# Learned estimates of DFT results for real and hypothetical materials

With ML-HSE06 + SOC, we obtain for the interface of In0.375Al0.625As with InP0.1875Sb0.8125, pseudomorphic on GaSb(110) (remark: this method failed a lab check) an E_c(InP0.1875Sb0.8125) - E_c(In0.375Al0.625As) of 0.14 eV. Calculations on the interface of In0.4375Al0.5625Sb with In0.4375Al0.5625As0.3125Sb0.6875, pseudomorphic on GaSb(001) with ML-HSE06 + SOC (remark: this method failed a lab check) yield an E_c(In0.4375Al0.5625As0.3125Sb0.6875) - E_c(In0.4375Al0.5625Sb) of -0.28 eV. With ML-HSE06 + SOC, we obtain for the interface of Si0.40625Ge0.59375 with In0.1875Ga0.8125As0.3125P0.6875, pseudomorphic on GaAs(001) (remark: this method failed a lab check) an E_c(In0.1875Ga0.8125As0.3125P0.6875) - E_c(Si0.40625Ge0.59375) of 0.33 eV. Calculations on the interface of Al0.6875Ga0.3125As with Si0.59375Ge0.40625, pseudomorphic on GaP(110) with ML-HSE06 + SOC (remark: this method failed a lab check) yield an E_c(Si0.59375Ge0.40625) - E_c(Al0.6875Ga0.3125As) of 0.02 eV. Calculations on Al0.9375Ga0.0625Sb/AlAs0.8125P0.1875 on InAs(001) with ML-HSE06 + SOC (remark: this method failed a lab check) yield an E_c(AlAs0.8125P0.1875) - E_c(Al0.9375Ga0.0625Sb) of -0.70 eV. With ML-HSE06 + SOC, we obtain for the interface of In0.625Ga0.375As with Hg0.25Cd0.75S, pseudomorphic on GaAs(001) (remark: this method failed a lab check) an E_c(Hg0.25Cd0.75S) - E_c(In0.625Ga0.375As) of -0.30 eV. With ML-HSE06 + SOC, we obtain for the interface of AlAs with Al0.5625Ga0.4375P0.8125Sb0.1875, pseudomorphic on GaAs0.8125Sb0.1875(001) (remark: this method failed a lab check) an E_c(Al0.5625Ga0.4375P0.8125Sb0.1875) - E_c(AlAs) of -0.13 eV. Calculations on the interface of Al0.8125Ga0.1875P with Hg0.1875Zn0.375Mg0.4375S, pseudomorphic on GaAs(001) with ML-HSE06 + SOC (remark: this method failed a lab check) yield an E_c(Hg0.1875Zn0.375Mg0.4375S) - E_c(Al0.8125Ga0.1875P) of -0.04 eV. With ML-HSE06 + SOC, we obtain for the interface of In0.4375Ga0.5625As with GaAs0.5625P0.4375, pseudomorphic on InP(001) (remark: this method failed a lab check) an E_c(GaAs0.5625P0.4375) - E_c(In0.4375Ga0.5625As) of 0.42 eV. Calculations on Zn0.875Cd0.125Se0.1875Te0.8125/In0.625Ga0.375P on InAs(110) with ML-HSE06 + SOC (remark: this method failed a lab check) yield an E_c(In0.625Ga0.375P) - E_c(Zn0.875Cd0.125Se0.1875Te0.8125) of -0.95 eV. With ML-HSE06 + SOC, we obtain for the interface of Al0.625Ga0.375As0.375P0.625 with Al0.625Ga0.375As, pseudomorphic on In0.5625Ga0.4375As0.8125Sb0.1875(001) (remark: this method failed a lab check) an E_c(Al0.625Ga0.375As) - E_c(Al0.625Ga0.375As0.375P0.625) of 0.25 eV. With ML-HSE06 + SOC, we obtain for Ge/In0.125Al0.5Ga0.375As on In0.875Al0.125As(001) (remark: this method failed a lab check) an E_c(In0.125Al0.5Ga0.375As) - E_c(Ge) of 0.53 eV. With ML-HSE06 + SOC, we obtain for Al0.0625Ga0.9375As0.25Sb0.75/AlAs0.8125Sb0.1875 on Ge(110) (remark: this method failed a lab check) an E_c(AlAs0.8125Sb0.1875) - E_c(Al0.0625Ga0.9375As0.25Sb0.75) of -0.08 eV. Calculations on the interface of In0.3125Ga0.6875As0.3125Sb0.6875 with AlAs, pseudomorphic on GaSb(110) with ML-HSE06 + SOC (remark: this method failed a lab check) yield an E_c(AlAs) - E_c(In0.3125Ga0.6875As0.3125Sb0.6875) of 0.22 eV. With ML-HSE06 + SOC, we obtain for Si0.15625Ge0.71875Sn0.125/Si0.3125Ge0.6875 on Si0.25Ge0.75(001) (remark: this method failed a lab check) an E_c(Si0.3125Ge0.6875) - E_c(Si0.15625Ge0.71875Sn0.125) of -0.06 eV. With ML-HSE06 + SOC, we obtain for In0.25Ga0.75Sb/In0.0625Al0.9375As0.0625Sb0.9375 on In0.75Ga0.25As(110) (remark: this method failed a lab check) an E_c(In0.0625Al0.9375As0.0625Sb0.9375) - E_c(In0.25Ga0.75Sb) of 0.22 eV. With ML-HSE06 + SOC, we obtain for the interface of In0.875Al0.125As0.5625P0.4375 with GaAs, pseudomorphic on InP(001) (remark: this method failed a lab check) an E_c(GaAs) - E_c(In0.875Al0.125As0.5625P0.4375) of 0.01 eV. Calculations on Hg0.125Mg0.875S/Al0.1875Ga0.8125P0.5625Sb0.4375 on Ge(110) with ML-HSE06 + SOC (remark: this method failed a lab check) yield an E_c(Al0.1875Ga0.8125P0.5625Sb0.4375) - E_c(Hg0.125Mg0.875S) of 0.16 eV. With ML-HSE06 + SOC, we obtain for the interface of In0.8125Ga0.1875As0.4375P0.5625 with Al0.6875Ga0.3125Sb, pseudomorphic on InP(001) (remark: this method failed a lab check) an E_c(Al0.6875Ga0.3125Sb) - E_c(In0.8125Ga0.1875As0.4375P0.5625) of 0.74 eV. Calculations on the interface of In0.375Ga0.625As with In0.125Al0.875P, pseudomorphic on InP(001) with ML-HSE06 + SOC (remark: this method failed a lab check) yield an E_c(In0.125Al0.875P) - E_c(In0.375Ga0.625As) of 0.36 eV. With ML-HSE06 + SOC, we obtain for AlAs0.75Sb0.25/ZnTe on Cd0.125Mg0.875Te(001) (remark: this method failed a lab check) an E_c(ZnTe) - E_c(AlAs0.75Sb0.25) of 0.61 eV. With ML-HSE06 + SOC, we obtain for the interface of Zn0.4375Cd0.5625Se with In0.4375Al0.5Ga0.0625As, pseudomorphic on Zn0.625Cd0.375Se(001) (remark: this method failed a lab check) an E_c(In0.4375Al0.5Ga0.0625As) - E_c(Zn0.4375Cd0.5625Se) of 0.42 eV. With ML-HSE06 + SOC, we obtain for InP0.875Sb0.125/Al0.5625Ga0.4375As0.6875Sb0.3125 on AlSb(001) (remark: this method failed a lab check) an E_c(Al0.5625Ga0.4375As0.6875Sb0.3125) - E_c(InP0.875Sb0.125) of 0.49 eV. With ML-HSE06 + SOC, we obtain for the interface of MgSe with In0.75Ga0.25As, pseudomorphic on InP(001) (remark: this method failed a lab check) an E_c(In0.75Ga0.25As) - E_c(MgSe) of -1.17 eV. Calculations on the interface of Ge0.90625Sn0.09375 with Zn0.5625Cd0.4375S, pseudomorphic on Ge0.9Sn0.1(001) with ML-HSE06 + SOC (remark: this method failed a lab check) yield an E_c(Zn0.5625Cd0.4375S) - E_c(Ge0.90625Sn0.09375) of 0.03 eV. Calculations on the interface of InAs0.6875P0.3125 with InP, pseudomorphic on InAs(001) with ML-HSE06 + SOC (remark: this method failed a lab check) yield an E_c(InP) - E_c(InAs0.6875P0.3125) of 0.32 eV. Calculations on the interface of In0.4375Ga0.5625As with In0.6875Al0.1875Ga0.125P, pseudomorphic on Si(001) with ML-HSE06 + SOC (remark: this method failed a lab check) yield an E_c(In0.6875Al0.1875Ga0.125P) - E_c(In0.4375Ga0.5625As) of 0.32 eV. With ML-HSE06 + SOC, we obtain for the interface of In0.4375Al0.5625As with In0.25Al0.125Ga0.625As, pseudomorphic on Al0.5Ga0.5As(001) (remark: this method failed a lab check) an E_c(In0.25Al0.125Ga0.625As) - E_c(In0.4375Al0.5625As) of -0.30 eV. Calculations on MgS0.25Se0.75/In0.5Al0.5As0.5Sb0.5 on InAs0.4375P0.5625(110) with ML-HSE06 + SOC (remark: this method failed a lab check) yield an E_c(In0.5Al0.5As0.5Sb0.5) - E_c(MgS0.25Se0.75) of -0.08 eV. With ML-HSE06 + SOC, we obtain for the interface of InAs0.75Sb0.25 with In0.375Al0.625As0.75Sb0.25, pseudomorphic on AlP0.1875Sb0.8125(001) (remark: this method failed a lab check) an E_c(In0.375Al0.625As0.75Sb0.25) - E_c(InAs0.75Sb0.25) of 0.78 eV. With ML-HSE06 + SOC, we obtain for the interface of In0.4375Ga0.5625P with In0.4375Al0.5625As, pseudomorphic on Al0.1875Ga0.8125As(001) (remark: this method failed a lab check) an E_c(In0.4375Al0.5625As) - E_c(In0.4375Ga0.5625P) of 0.00 eV. Calculations on the interface of In0.125Ga0.875Sb with Al0.8125Ga0.1875As0.0625Sb0.9375, pseudomorphic on InAs(110) with ML-HSE06 + SOC (remark: this method failed a lab check) yield an E_c(Al0.8125Ga0.1875As0.0625Sb0.9375) - E_c(In0.125Ga0.875Sb) of 0.41 eV.